Formula	Symmetry	Method	Estimated band gap Eg [eV]
monoclinic LuSiO₂(BO₃)	P2₁/c	ML-HSE06 hybrid DFT	7.12